Estimates from a network trained on simulations for possibly hypothetical materials.

ML-r2SCAN meta-GGA gives La(SO4)Cl in P21/c (at 300 K) a tunnelling contribution as a percentage of thermal conductivity of 39.3.

ML-r2SCAN meta-GGA gives Ba2CuHfO6 in I4/m (at 300 K) a tunnelling contribution as a percentage of thermal conductivity of 6.8.

ML-r²SCAN+U predicts that Ba2La2NiTe2O12 in R-3 (at 300 K) has a tunnelling contribution as a percentage of thermal conductivity of 10.1.

ML-r²SCAN+U predicts that Ca2SO4 in Pnma (300 K) has a tunnelling contribution as a percentage of thermal conductivity of 13.1.

ML-r²SCAN+rVV10 gives ZrKCs3Te4 in P4_2/nmc (300 K) a tunnelling contribution as a percentage of thermal conductivity of 31.8.

ML-r2SCAN meta-GGA gives LaW2O6 in P-31m (at 300 K) a tunnelling contribution as a percentage of thermal conductivity of 5.7.

ML-r²SCAN+U predicts that MoLaO4 in C2/c (300 K) has a tunnelling contribution as a percentage of thermal conductivity of 13.4.

ML-r²SCAN+rVV10 gives MnCs2O2 in Ibam (300 K) a tunnelling contribution as a percentage of thermal conductivity of 15.3.

ML-r²SCAN+U gives MnFeNbO6 in P42nm (at 300 K) a tunnelling contribution as a percentage of thermal conductivity of 8.4.

ML-r2SCAN meta-GGA gives Ce2LaGeN5 in I4/mcm (300 K) a tunnelling contribution as a percentage of thermal conductivity of 12.9.

ML-r²SCAN+rVV10 gives ThSe2 in R-3m (300 K) a tunnelling contribution as a percentage of thermal conductivity of 0.8.

ML-r2SCAN meta-GGA predicts that HfThN2Te in I-4m2 (300 K) has a tunnelling contribution as a percentage of thermal conductivity of 0.8.

ML-r2SCAN meta-GGA predicts that B1 KF (300 K) has a tunnelling contribution as a percentage of thermal conductivity of 1.8.

ML-r2SCAN meta-GGA gives LaSc3Al4O12 in C2/c (300 K) a tunnelling contribution as a percentage of thermal conductivity of 11.3.

ML-r²SCAN+U gives AsNiTaO6 in P42nm (at 300 K) a tunnelling contribution as a percentage of thermal conductivity of 4.0.

ML-r2SCAN meta-GGA gives La2Tm2Fe3Se3S9 in Pmn21 (at 300 K) a tunnelling contribution as a percentage of thermal conductivity of 23.7.

ML-r2SCAN meta-GGA predicts that Be3Ge2O7 in I4/mmm (300 K) has a tunnelling contribution as a percentage of thermal conductivity of 2.2.

ML-r2SCAN meta-GGA gives Ba2UO10P2 in P-1 (300 K) a tunnelling contribution as a percentage of thermal conductivity of 21.3.

ML-r²SCAN+U gives MgScCrO4 in Imma (at 300 K) a tunnelling contribution as a percentage of thermal conductivity of 1.2.

ML-r²SCAN+rVV10 predicts that AlCuLa2Se5 in Cmc2_1 (300 K) has a tunnelling contribution as a percentage of thermal conductivity of 14.7.

ML-r²SCAN+rVV10 predicts that SnK2CsTe3 in P2_1/c (300 K) has a tunnelling contribution as a percentage of thermal conductivity of 37.7.

ML-r²SCAN+rVV10 predicts that PtSe2 in P-3m1 (300 K) has a tunnelling contribution as a percentage of thermal conductivity of 0.1.

ML-r²SCAN+rVV10 predicts that Al2Mg2Te2Se3 in R-3m (300 K) has a tunnelling contribution as a percentage of thermal conductivity of 3.6.

ML-r²SCAN+rVV10 predicts that NiSrBaP2 in Cmc2_1 (300 K) has a tunnelling contribution as a percentage of thermal conductivity of 3.7.